Task: estimate the ML-r2SCAN meta-GGA result for the ZnO(0001)/Hf5Ge3 interface.
Answer: interfacial energy σ -3.02 J/m^2

Task: estimate the ML-r2SCAN+rVV10 result for amorphous Si-B-Al-O-N (cation ratio Si:B:Al = 75:17:8, N/(N+O) = 0.63) (remark: a learned potential made the glass).
Answer: energy of formation -1.65 eV per atom

Task: estimate the ML-r2SCAN meta-GGA result for Li7H5C4Br8 in P2221, no. 17.
Answer: r2SCAN electronic dielectric constant 2.64

Q: What does ML-r2SCAN+U, with HSE06's ε∞ give for Ni3Pt3Rh4Ir2O18 in P3, no. 143?
A: The εs is 12.0.

Q: What does ML-r2SCAN meta-GGA give for Pb dissolved in Rh at 750 K?
A: The GB segregation free energy is -0.87 eV.

Q: What does ML-r2SCAN+rVV10 give for MgZn2Ga6Ge3P12 in I222, no. 23 (remark: without LO-TO splitting)?
A: The highest-frequency Γ mode without LO–TO splitting is 408 cm⁻¹.

Q: What does ML-HSE06 hybrid DFT give for BaNb2Al3V5O23 in I-4m2, no. 119?
A: The predicted band gap is 4.13 eV.

Task: estimate the ML-r2SCAN+D3 result for amorphous gallium-germanium-tellurium-sulfur (4 at.% Ga, 15 at.% Ge, 53 at.% Te and 28 at.% S) (remark: a learned potential made the glass).
Answer: predicted electronic band gap ignoring tail states 1.14 eV

Q: What does ML-r2SCAN meta-GGA give for Sc2N in R-3m?
A: The intraband plasma frequency is 3.10 eV.

Task: estimate the ML-r2SCAN meta-GGA result for the (11-20) surface of Pr3BiPt2O9 in R3m (from the bulk band edges) (remark: 4f levels left out).
Answer: ionisation energy 3.97 eV

Q: What does ML-r2SCAN+rVV10 give for the gallium silicide Ga2Si in Pmma, no. 51?
A: The bulk modulus B is 73 GPa.

Q: What does ML-r2SCAN meta-GGA give for the niobium vanadium carbide NbV5C3 in C2/m, no. 12?
A: The heat of formation is -0.51 eV per atom.

Q: What does ML-r2SCAN on a learned potential's paths give for Zr migration by the vacancy mechanism in Zr2Ag in I4/mmm (path: the easiest)?
A: The barrier height for migration is 0.64 eV.

Q: What does ML-r2SCAN+rVV10 give for amorphous Si19.6Li18.7B5.2O56.4 (remark: a learned potential made the glass)?
A: The mass density is 2.31 g/cm3.

Q: What does ML-r2SCAN meta-GGA give for SrSiS3 in P21/c, no. 14?
A: The r2SCAN electronic dielectric constant is 4.43.

Task: estimate the ML-r2SCAN meta-GGA result for Th4Ni15Zn intermetallic in P21/m, no. 11.
Answer: bulk modulus B 156 GPa